ML-r2SCAN+rVV10 gives Cs2Ca3Mg3Zn2As6 (R3m) a hole effective mass in the ab plane of 0.38 m_e.